Learned estimates of DFT results for possibly hypothetical materials.

[ML-r²SCAN] Y2MgO4 (#74): polaronic binding energy of a conduction electron = 150 meV
[ML-r2SCAN shifted to the HSE06 gap] Cs2Na2TiPdF12 (C2/c): refractive index along the c axis at 589 nm = 1.56
[ML-r²SCAN] Zn6Ti3Mg (#11): DOS at the Fermi level = 0.343 per eV per atom
[ML-r²SCAN] LiIN2 (I-42d), (001) surface: occupied surface-state energy relative to the VBM = 0.296 eV